Estimates, from a fitted model

For each compound: ML-estimated Young's modulus [GPa]; ML-estimated melting point T_m [K]; ML-estimated heat conductivity [W/(m K)]
Si0.28Ge0.72 (P63/mmc) is 129 1100 23.6
NbVTa is 135 2278 16.4
ZrGe is 192 2258 16.2
VTaCr$_{2}$O$_{8}$ is 211 2005 4.55
Ti3Si0.8Ge0.2C2 (P63/mmc) is 330 2491 35.1
Gd$_{3}$TaO$_{7}$ is 195 2427 1.22
SrFe$_{2}$P$_{2}$Sn$_{0.0144}$Si$_{0.0006}$ is 136 1672 5.2
Ta$_{0.05}$V$_{0.95}$C is 457 2998 32.2
LaCo$_{2}$ is 72 1274 11.4
Ba0.42Ni4Sb10.6Sn1.4 is 110 1026 12.5
Bi2GeO4 (Pnma) is 85 1199 1.50
CoNiSb6 is 119 958 10.1
TbNiSbO is 100 1643 10.7
Zr$_{0.75}$Ti$_{0.25}$C$_{0.94}$ is 406 3455 30.9
SrPtSb is 78 1598 16.8
AsMnS is 99 1193 4.62
Er$_{1.37}$Nd$_{0.63}$Yb$_{2}$Lu$_{2}$Si$_{6}$O$_{21}$ is 187 2152 3.86
Ni$_{0.86}$Fe$_{0.14}$O is 218 1956 12.1
monoclinic germanium(IV) sulfate (C2/m) is 74 738 4.36
magnesium metaphosphate is 124 1266 5.5
La$_{5}$Ru is 39.4 1020 0.73
Ta$_{1.96}$Ti$_{6.04}$O$_{0.02}$ is 76 1781 12.2
Mn$_{0.05}$V$_{0.95}$C$_{0.95}$ is 431 2728 28.2
KAg3S2 is 37.3 1069 0.470